# Predictions of a model fitted to DFT

When ScNiCoZn [#5] is calculated with ML-DFT (r2SCAN), the DOS at EF with SOC is 0.424 per eV per atom.